amorphous 85MgO–15ZnO (mol%) was studied in ML-r2SCAN with HSE06's shift (remark: a learned potential made the glass; this method failed a lab check), where its estimated optical gap E_opt from Tauc extrapolation equals 3.59 eV.
Within an ML model of a dielectric-dependent hybrid with spin–orbit coupling, the KNbO₃/LaSc₀.₇₅Al₀.₂₅O₃ interface on a (001) Ba₀.₅Ca₀.₅TiO₃ substrate (remark: this method failed a lab check) is found to have a valence band discontinuity ΔEv (positive if higher in KNbO₃) of -0.09 eV.
Zr₅H₁₆CrS₅P [P1̄, No. 2] was studied in ML-r2SCAN+rVV10, where its valence-band hole effective mass equals 2.95 m_0.
Within ML-r2SCAN+rVV10, amorphous As27Si11Se18S44 (remark: a learned potential made the glass) is found to have a Young's modulus E of 13.4 GPa.
Fm-3m ErAs(100) on Pm-3m MgPd(110) was studied in ML-r2SCAN+rVV10 (remark: this method failed a lab check), where its work of separation (WoS) equals 1.56 J/m².
Within ML-r2SCAN+rVV10, YPbTlBr₆ [P3̄1c, No. 163] is found to have an average electron effective mass of 1.63 m_0.
largely disordered LuNb on amorphous HfO2 was studied in ML-DFT (r2SCAN) (remark: a learned potential made the glass; this method failed a lab check), where its effective work function (EWF) equals 3.42 eV.
CdGeN₂ [Pmc2₁, No. 26] was studied in ML-r2SCAN+rVV10, where its κL (avg., isotopically pure, 300 K, r2SCAN-BTE) equals 33 W/m-K.